Estimates, from a fitted model

At 300 K, Mg2V4(TeO6)3 has an ML-estimated band gap E_g of 2.33 eV.

At 300 K, Na3Y0.85Cr0.15Br6 has an ML-estimated band gap E_g of 3.80 eV.

At 300 K, BaTb2Se4 has an ML-estimated band gap E_g of 2.31 eV.

At 300 K, FeBa3Se4Cl has an ML-estimated band gap E_g of 1.28 eV.

At 300 K, Cd0.98Al0.02Te has an ML-estimated band gap E_g of 1.59 eV.

At 300 K, BaCu2Ge0.03Sn0.97Se4 (No. 144) has an ML-estimated band gap E_g of 1.65 eV.

At 300 K, Zn0.95Hg0.05S has an ML-estimated band gap E_g of 3.13 eV.

At 300 K, In0.86Ga0.14Sb0.827As0.173 has an ML-estimated band gap E_g of 0.17 eV.

At 300 K, VNa2I3O11 has an ML-estimated band gap E_g of 2.63 eV.

At 300 K, Ba4Ge0.9Si2.1S9Cl2 has an ML-estimated band gap E_g of 3.41 eV.

At 300 K, Si0.25Ge0.75C has an ML-estimated band gap E_g of 2.64 eV.

At 300 K, SnNaPS4 has an ML-estimated band gap E_g of 2.32 eV.